Machine-learning estimates, not calculations

Q: What does ML-predicted r2SCAN+rVV10 give for tetragonal Nb4O5(201) covered by orthorhombic Zr3AlN(001)?
A: The interface separation energy is 2.93 J/m^2.